Machine-learning estimates, not calculations

When delafossite PtCoO2 (01-12) covered by hexagonal Ta3AlC2 (0001) is calculated with ML-predicted r2SCAN+rVV10, the W_sep is 4.17 J/m2.
We ran ML-predicted r2SCAN+rVV10 on tetragonal yttrium tetraboride (100) covered by hcp osmium (10-10) and found that its W_sep is 3.29 J/m2.